Surrogate-model predictions

crystal	space group	case	functional	remark	result
IGZO	No. 10	gallium-on-zinc antisite defect adjacent to a hafnium-on-zinc substitution, chemically ordered alloy	ML-predicted hybrid DFT (HSE06)	-	complex binding energy (Ga_Zn⁺ + Hf_Zn²⁺ ⇌ (Ga_Zn–Hf_Zn)³⁺, positive if bound) -0.6 eV
zincblende cadmium telluride	No. 216	titanium–vacancy pair moving on the cadmium sublattice, -1 charge state	ML-hybrid DFT (HSE06)	-	migration barrier 1.4 eV
diamond cubic silicon	No. 227	aluminum-vacancy complex	ML-predicted hybrid DFT (HSE06)	shallow levels aren't counted	(0/+) donor level above the valence band 0.21 eV
monoclinic hafnium oxide	No. 14	silicon-on-hafnium substitution adjacent to the beryllium interstitial	surrogate hybrid DFT (HSE06)	-	complex binding energy (Si_Hf⁰ + Be_i⁰ ⇌ (Si_Hf–Be_i)⁰, positive if bound) 2.04 eV